Estimates, from a fitted model

A: EuCo<sub>2</sub>B<sub>2</sub>N [I4/mmm] has an ML-estimated a lattice parameter of 4.36 angstroms.